crystal & symmetry & system & method & remark & result \\
\hline
C12H12CdO6 & C2/c & - & ML-r2SCAN+rVV10 & - & shear modulus 8 GPa \\
junction between In0.1875Al0.0625Ga0.75As and GaAs1−xPx (x = 0.3125) grown on GaAs0.6875P0.3125(001) & - & - & ML-HSE06+SOC & this method failed a lab check & electron barrier from the first layer into the second 0.3 eV \\
Ac2TeO2 & P-3m1 & - & ML-r2SCAN and r2SCAN+rVV10 & - & static permittivity 15 \\
Al2C & P6_3/mmc & - & ML-DFT (r2SCAN) & - & energy of formation 0.0 eV/atom \\
BeSiP2 & P-4m2 & Zn on Be's site & ML-hybrid DFT (HSE06) & further charges may be stable & transition level above valence band (+1/0) 0.0 eV \\
amorphous Ni77La14B9 oxynitride with 13% N & - & - & ML-DFT (r2SCAN) & a learned potential made the glass & static dielectric constant 15 \\
BiCdInBr6 & P-31c & - & ML-r2SCAN+rVV10 & - & hole mass 0.9 m_e \\
amorphous SiO2/HfO2 stack with an oxide layer whose cations are 75% phosphorus and 25% radium & - & - & ML-DFT (r2SCAN) & a learned potential made the glass; this method failed a lab check; the HfO2 is largely crystalline & threshold shift -0.76 V \\
crystalline MnAlN2 on HfO2 & - & - & ML-DFT (r2SCAN) & a learned potential made the glass & unrelaxed work of separation 2.3 J/m² \\
MgTiO3(0001) (ilmenite structure)–Rh(001) interface & - & - & ML-r2SCAN+rVV10 with HSE06 band edges & - & electron barrier 2.0 eV \\
CsRbNpI6 & Cc & - & ML-r2SCAN+rVV10 & without LO-TO splitting & top optical phonon 164 cm-1 \\
Zr2BeB3 (11-26) surface & R-3 & - & ML-DFT (r2SCAN) & - & work function 3.8 eV \\
amorphous Zn54In46 oxide & - & - & ML-r2SCAN+rVV10 & a learned potential made the glass & formation energy -1.6 eV/atom \\
Sc2UAl2MoO12 & P4_2/mnm & - & ML-r2SCANh & - & estimated band gap 2.6 eV \\
YBiSe3 & P21/m & - & ML-hybrid DFT (HSE06) & - & estimated band gap 1.9 eV \\
Li9Lu2UN3O18 & Pmn21 & neutral N vacancy, N-rich & ML-DFT (r2SCAN) & - & defect formation energy 3.5 eV \\
Ca5Bi3 (10-11) surface & P6_3/mcm & - & ML-r2SCAN+rVV10 & - & work function 3.1 eV \\
ErPdGa2 & Cmmm & (131) surface & ML-DFT (r2SCAN) & - & adsorption energy of H by r2SCAN -0.4 eV \\
RbYMo2RuO12 & P-3m1 & - & ML-DFT (r2SCAN) & - & energy of formation -2.0 eV/atom \\
Ca4EuO(AlO3)3 & Cm & calcium diffusion via vacancies, ion charge: 2, path: the easiest & ML-r2SCAN on a learned potential's paths & - & migration barrier 1.1 eV \\
Nb4Al7GeN3 & P2/m & - & ML-DFT (r2SCAN) & - & mean linear thermal expansion at 300 K 8 ppm/K \\
CaAgBi2 & P4/nmm & (112) surface & an ML model of the study of adsorption in HSE06+D4 (starting from r2SCAN's structures) & - & adsorption energy of CO by HSE06+D4 -0.6 eV \\
F-43m GaSb(110) on top of R-3m NaErS2(0001) & - & - & ML-r2SCAN+rVV10 & this method failed a lab check & work of separation 0.2 J/m² \\
La in Pd at 750 K & - & - & ML-DFT (r2SCAN) & - & free energy of segregation to grain boundaries -0.9 eV \\
YSb on H-terminated diamond(001) & - & - & ML-DFT (r2SCAN) & - & interface energy 1.3 J/m² \\
Sn0.6Ga0.4O1.8 on top of 4H-SiC & - & - & ML-r2SCAN with hybrid band edges & a learned potential made the glass; this method failed a lab check & electron barrier -1.8 eV \\
YGa on an O-terminated diamond(110) substrate & - & - & ML-r2SCAN with HSE06 band edges & this method failed a lab check & electron barrier 3.3 eV \\
Ta5B6 on AlN(0001) & - & - & ML-r2SCAN with HSE06 band edges & this method failed a lab check & electron barrier 2.8 eV \\
tungsten disulfide & P6_3/mmc & fluorine substituting for sulfur & ML-DD-RSH-CAM & further charges may be stable & transition level above valence band (0/-1) 1.4 eV \\
amorphous Ga13Si12Se75 (at.%) & - & - & an ML model of a learned potential & - & density 3.9 g/cm³ \\
single-layer GaTe/ZrSiSe interface & - & - & ML-r2SCAN+rVV10 with HSE06 band edges & this method failed a lab check & electron barrier 1.3 eV \\
NaBa2NdPd4O12 & P-42m & - & ML-r2SCAN+rVV10 & - & energy of formation -1.6 eV/atom \\